These calculated values have been blurred a little, so none is exact

Formula & Space group & Case & Functional & Remark & Result \\
\hline
aluminum arsenide (AlAs) & F-43m, cubic & O(i) migration, zinc-blende, charge state 0 & approximate hybrid DFT (HSE06) & The program warned of excitonic_instability at the lowest form or on the highest hop, so an electronic state may not be the lowest & migration barrier (in all three dimensions) 1.65 eV \\
lithium tantalate (LiTaO3) & R3c, rhombohedral & O-vacancy-assisted migration of O-site S, rhombohedral, charge state +2 & approximate hybrid DFT (HSE06) & The lowest form's or the saddle's largest moves, in the smaller cell and then in HSE06, add up to over 0.8 Å, so HSE06's value is less sure & migration barrier (within the (0 0 1) plane) 1.64 eV \\
gallium nitride (GaN) & P6_3mc, hexagonal & Ru(i) migration, wurtzite, charge state +2 & approximate DFT (r2SCAN) & At the highest saddle the closed shell isn't the lowest electronic state; If the spin changes on the way, to 2 unpaired electrons, the barrier in r2SCAN could be as low as 2.25 eV; If the spin changes on the way, to 2 unpaired electrons, the barrier in HSE06 could be as low as 2.46 eV & migration barrier (within the (0 0 1) plane) 3.07 eV \\
germanium (Ge) & Fd-3m, cubic & B(i) migration, diamond-cubic, charge state +1 & approximate hybrid DFT (HSE06) & - & migration barrier (in all three dimensions) 0.99 eV \\
silicon carbide (SiC) & P6_3mc, hexagonal & S(i) migration, 4H, charge state +2, unpaired electrons: 2 & approximate DFT (r2SCAN) & The search reached its limit of time before it had tried every likely hop, so a lower path is likelier than usual; In r2SCAN, with 0 unpaired electrons, a form that isn't compact lies up to 1.0 eV below the one that the barrier counts from; In r2SCAN, in the spin of this record, a form with the displaced host atom further from the guest, or the host further rearranged, lies up to 0.4 eV below the lowest compact form; If the spin changes on the way, to 0 unpaired electrons, the barrier in r2SCAN could be as low as 2.37 eV; If the spin changes on the way, to 0 unpaired electrons, the barrier in HSE06 could be as low as 2.30 eV & migration barrier (within the (0 0 1) plane) 2.57 eV \\
ordered Si0.5Ge0.5 & F-43m, cubic & Zr(i) migration, ordered zinc-blende, charge state +1, unpaired electrons: 3 & approximate DFT (r2SCAN) & If the spin changes on the way, to 1 unpaired electrons, the barrier in r2SCAN could be as low as 1.99 eV; If the spin changes on the way, to 1 unpaired electrons, the barrier in HSE06 could be as low as 2.05 eV & migration barrier (in all three dimensions) 2.1 eV \\
aluminum (Al) & Fm-3m, cubic & Al-vacancy-assisted migration of Al-site In, fcc & approximate DFT (r2SCAN) & - & migration barrier (in all three dimensions) 0.58 eV \\
boron nitride (BN) & F-43m, cubic & Pd(i) migration, zinc-blende, charge state 0 & approximate DFT (r2SCAN) & - & migration barrier (in all three dimensions) 2.69 eV \\
hafnium oxide (HfO2) & P2_1/c, monoclinic & Ca(i) migration, monoclinic, charge state +2 & approximate DFT (r2SCAN) & - & migration barrier (within the (-1 0 2) plane) 2.09 eV \\
BAs & F-43m & Br migration by the interstitial mechanism, zinc-blende, charge -1 & approximate hybrid DFT (HSE06) & - & migration barrier (in all three dimensions) 1.4 eV \\
strontium titanate (SrTiO3) & I4/mcm, tetragonal & Au(i) migration, tetragonal, charge state +3 & approximate DFT (r2SCAN) & r2SCAN's barrier changed by -0.31 eV from the smaller supercell to the larger, so it may not be converged in the cell's size & migration barrier (in all three dimensions) 2.7 eV \\
InGaAs2 & P-4m2 & Be migration by the interstitial mechanism, ordered zinc-blende, charge +2 & approximate DFT (r2SCAN) & - & migration barrier (within the (0 0 1) plane) 0.56 eV \\